We used a machine-learned model to estimate what the named method would give for every value below; these are not calculations or measurements. Some random noise has been added.

System: a vacancy of Se next to Mn on W's site in 2H-WSe2 (P63/mmc); functional: surrogate DFT-HSE06; binding energy (positive if they attract) (between neutral defects): 0.94 eV.
In the surrogate DFT-r2SCAN description of Sn on a host lattice site in the interfacial region of CuTe/Si (110) (remark: an idealized interface), the segregation energy (dopant energy at the best interface site minus that inside the semiconductor) is -0.1 eV.
[surrogate DFT-HSE06] The incremental binding energy (separate cluster and interstitial minus the combined complex, all neutral) for the complex formed when an interstitial Ag atom joins a cluster of two Ge substituted next to a vacancy in diamond cubic Si (Fd-3m) is about 4.3 eV.
The surrogate DFT-r2SCAN result for the segregation energy (energy change on moving the dopant from inside the semiconductor to its most stable interface site) of the amorphous Y<sub>0.8</sub>Ta<sub>0.2</sub>O<sub>1.7</sub>/SiGe<sub>3</sub> (001) heterointerface hosting the In-on-Si substitution (remark: an idealized interface; a learned potential made the glass) is -0.4 eV.
The table lists the surrogate DFT-HSE06 pairing energy (neutral pair from neutral constituents, isolated defects minus complex) for the strontium–niobium complex (Sr_Ge–Nb_Ge) in Ge as 2.9 eV.
